According to ML-r2SCAN, the TaSi2/InP (001) interface has an areal energy density of the interface of 1.41 J m-2.
At the ML-r2SCAN level, PtAl2 on AlSb(110) shows an areal energy density of the interface of 0.80 J m-2.
According to ML-r2SCAN, the YC2/Si (001) interface, with Zn segregation has an areal energy density of the interface of 0.31 J m-2.
At the ML-r2SCAN level, the Zr2Ag/AlGaN2 (000-1) interface shows an areal energy density of the interface of -0.73 J m-2.